Surrogate-model predictions

## Fm-3m Fe3Al(110) on C2/m Pt3Si(10-1)
ML-predicted r2SCAN+rVV10 results
work of interfacial separation: 4.01 J m⁻²

## Pm-3m TbHg(110) on Pm-3m NdCd(110)
ML-predicted r2SCAN+rVV10 results
work of interfacial separation: 2.3 J m⁻²